Estimates from a network trained on simulations for materials that may not exist

When Cu2 Ga1 Si1 Y1 (#107) is calculated with ML-DFT-r2SCAN, the spontaneous magnetization is 0.047 T.